This document contains no calculations or measurements, only machine-learned estimates of what each named method would give. Some random noise has been added.

Evaluating the E_bind (neutral pair from neutral constituents, isolated defects minus complex) for a defect pair of copper at a substitutional site and chromium at a substitutional site in diamond-cubic Ge with surrogate HSE gives about 0.41 eV.
System: an extra Ag atom between lattice sites added to a vacancy whose nearest neighbours include two As in diamond cubic Si (Fd-3m) (remark: all defects neutral); functional: surrogate HSE; interstitial trapping energy: 4.0 eV.
Question: For Ge-site Se complexed with Hf in an interstitial position in zinc blende SiGe (F-43m, cubic, long-range-ordered alloy), what is the pair binding energy (neutral defects, isolated defects minus complex) in surrogate HSE? Answer: 0.9 eV.
The binding energy (positive if they attract) (between neutral defects) that surrogate HSE assigns to Al on Ge's site next to interstitial Mn in diamond-cubic Ge (Fd-3m) is 1.4 eV.
This section concerns the (Be_Ge–S_i) defect complex in zinc-blende Si0.5Ge0.5 (chemically ordered alloy), whose binding energy E_b (neutral pair from neutral constituents, energy released on pairing) in surrogate HSE is 1.54 eV.
Checked the surrogate HSE complex binding energy for neutral defects (positive means attraction) for substitutional Zr on the Ge site adjacent to a W interstitial defect in zincblende Si0.5Ge0.5 (F-43m, #216, an ordered alloy) and got 1.2 eV.
Our surrogate HSE estimate of the binding energy (positive means attraction) for neutral defects for an arsenic–vacancy defect pair (As_Ge–V_Si) in zinc-blende SiGe (an ordered alloy) is about 1.6 eV.
At the surrogate HSE level, the binding energy (positive if they attract) (between neutral defects) for a pair made of chromium in an interstitial position and a palladium substitutional on germanium in zinc-blende Si₀.₅Ge₀.₅ (No. 216, alloy with ordered site occupancy) is 1.9 eV.
This section concerns Se on Ge's site next to interstitial Hf in zinc-blende SiGe (F-43m, an ordered alloy), whose E<sub>b</sub> (> 0 is attractive) for neutral pair from neutral constituents in surrogate HSE is 1.67 eV.
We consider the Ta_Ge–Br_Si complex in zinc-blende Si0.5Ge0.5 (an ordered alloy), for which the surrogate HSE binding energy (isolated defects minus complex) for neutral pair from neutral constituents is about 1.4 eV.
In surrogate HSE, the pair binding energy (isolated defects minus complex) for neutral pair from neutral constituents associated with Sn_{Si}–Ru_{Si} in zinc blende Si0.5Ge0.5 (ordered alloy) is -0.02 eV.
Evaluating the binding energy (positive if they attract) (between neutral defects) for Zr(Ge)-Ba(Ge) in α-germanium with surrogate HSE gives 2.56 eV.
As for an Al interstitial complexed with O substituting for Si (Al<sub>i</sub>–O<sub>Si</sub>) in zinc-blende Si<sub>0.5</sub>Ge<sub>0.5</sub> (an ordered alloy), the E<sub>bind</sub> (isolated defects minus complex) for neutral defects with surrogate HSE comes out at 3.8 eV.
At the surrogate HSE level, the stepwise interstitial binding energy for interstitial Al bound to a single B4V defect in Ge (remark: all defects neutral) is 5.0 eV.
The surrogate HSE E_bind (neutral pair from neutral constituents, isolated defects minus complex) for a pair made of substitutional Bi and substitutional Ge in Si-I is about 0.17 eV.
Property: sequential binding energy (energy with which the preformed neutral cluster holds one further neutral interstitial); system: the Na_i defect attached to a single N4V defect in diamond-cubic germanium (Fd3̄m); surrogate HSE value: about 3.5 eV.
